Estimates, from a fitted model

For each compound: ML-estimated band gap [eV]; ML-estimated volume per atom [Å³]
Bi6B0.4Ti1.6S7O6, 1.2 18.8
KAg5S2.7O0.3, 1.3 21
KTaMoO6 [Fd-3m], 3.3 15.2
Cu3Hg6IS10, 1.2 23
CsErCdHg4Te7, 1.0 34
Ba0.9Sr0.1SnNd2O6, 4.5 15.1
Tb0.08Sm0.92H18I3O9, 4.0 12.8
ZnCu2Sn4Pb3S13, 1.3 23
SrHf2TiSeS6, 0.9 23
In0.18Ga0.82As, 1.2 24
Ca5Zn3Ga6Se4S13, 3.3 23
Gd2Cl2.82H0.18, 1.1 26
KGdSiTe3Se13, 1.4 29
Al0.06ZnGa1.94Se4 [Fddd], 2.5 24
Gd0.94Tb0.06Fe3B4O12, 2.7 9.9
Ti0.97Mg0.03O2, 3.2 10.8
Rb4SrI6, 5.2 47
LaVCl5O16, 4.2 15.3
Li6Ca3Fe3Te4O9, 1.4 15.4
LiNbSe2O7, 3.8 13.4
CuSnF4, 3.1 14.3
K3Cr2Ge6I21, 1.6 38
NaCe3GeS7, 2.4 23
KAg3Se2O6, 3.1 15.7